Surrogate-model predictions

Task: estimate the estimated r2SCAN+rVV10 result for a Pb(111) coating on MoO2(100) (remark: this method has passed no lab check, and failed one on pairs that react).
Answer: work of interfacial separation per unit area 0.63 J/m²